## Sn(100)/monolayer GeS
ML-r2SCAN+rVV10 with HSE06 band edges results
remark: this method failed a lab check
electron Schottky barrier: 1.02 eV

## germanium selenide (GeSe) (No. 225)
ML-r2SCAN+rVV10 results
remark: without LO-TO splitting
highest phonon wavenumber at q = 0 (without LO–TO splitting): 136 cm-1

## silver (Ag) (No. 194), Sn at infinite dilution
ML-r2SCAN meta-GGA results
solution energy relative to the elemental solute: 0.04 eV

## Ti₃Ca₆Li₂Sr₂N₁₀ (No. 8), (010) surface plane
ML-r2SCAN meta-GGA results
ionization potential (IP): 2.81 eV

## In₂Cu₄O (No. 139), (112) surface plane
ML-DFT (PBEsol) results
specific surface energy: 0.84 J/m^2

## PdTa₃C₂ (No. 194), neutral C vacancy, C-rich
ML-r2SCAN meta-GGA results
E_f: 1.80 eV

## Fm-3m PbSe(100) with a P6₃/mmc Mg(10-10) overlayer, fit 3
ML-r2SCAN+rVV10 with HSE06 band edges results
remark: this method failed a lab check
electron Schottky barrier: -0.40 eV

## Au₄ZnLa₁₂Ba₃S₂₈ (No. 15), (101) surface plane, from the bulk band edges
ML-HSE06 hybrid DFT results
ionization potential (IP): 5.88 eV

## a-Si₀.₄₈Ta₀.₂₉Al₀.₂₃O₀.₈₇₁N₀.₇₇₃
ML-r2SCAN+rVV10 results
remark: a learned potential made the glass
density (d): 5.08 g/cm³

## amorphous Ga73Al27 oxide
an ML model of a learned potential results
mass per unit volume: 3.96 g/cm³

## Y₃SbSc₂ (No. 71), (010) surface plane
ML-RPBE results
H adsorption energy (RPBE): -0.98 eV

## KNaTe₁₀Ru₈ (No. 189)
ML-r2SCAN+rVV10 results
G-modulus: 24.9 GPa